Predictions of a model fitted to DFT for materials that may not exist (not first-principles results)

We ran ML-DFT-r2SCAN on Ag$_3$Ce$_7$La$_3$Rh$_{15}$ (space group P4mm) and found that its unscreened plasma energy of free electrons is 2.37 eV.
When Al$_6$Cu$_3$Ir$_{15}$La$_{16}$ (space group R3) is calculated with ML-DFT-r2SCAN, the unscreened plasma energy of free electrons is 1.60 eV.